Estimated by a model fitted to DFT

ML-predicted DFT-HSE06 gives the complex formed by an arsenic dopant on a hafnium site and an yttrium dopant on a hafnium site in monoclinic HfO2 a pair binding energy (As_Hf (q = -1) + Y_Hf (q = -1) ⇌ (As_Hf–Y_Hf) (q = -2), energy cost of separating the pair) of -0.02 eV. estimated DFT-HSE06 gives the complex formed by a molybdenum dopant on a gallium site and hydrogen in an interstitial position in wurtzite GaN (space group P63mc) a pair binding energy (Mo_Ga (q = +1) + H_i (q = +1) ⇌ (Mo_Ga–H_i) (q = +2), energy cost of separating the pair) of -0.02 eV. surrogate DFT-r2SCAN predicts that interstitial chromium diffusion in orthorhombic YF3 (space group Pnma) (2+ charge state) has a migration barrier of 1.56 eV. estimated DFT-HSE06 predicts that Al migration by the interstitial mechanism in GaAs (space group F-43m) (zinc-blende, charge -1) has a migration barrier of 1.12 eV. ML-DFT-HSE06 predicts that the complex formed by a tungsten dopant on a calcium site and a fluorine-site vacancy in fluorite CaF2 (remark: shallow levels aren't counted) has a (+1/0) CTL above the VBM of 6.92 eV. surrogate DFT-r2SCAN gives Ge migration by the vacancy mechanism in SnO2 (space group P42/mnm) (rutile, on Sn's site, paired with a vacancy of Sn, charge -4) a migration barrier of 2.35 eV. surrogate DFT-HSE06 gives the complex formed by boron at a substitutional site and fluorine in an interstitial position in Ge-I (remark: shallow levels aren't counted) a (0/-2) CTL below the CBM of 0.17 eV. ML-DFT-HSE06 gives the complex formed by a sodium dopant on an aluminum site and a phosphorus dopant on an aluminum site in w-AlN (remark: shallow levels aren't counted) a (0/-2) CTL above the VBM of 4.84 eV.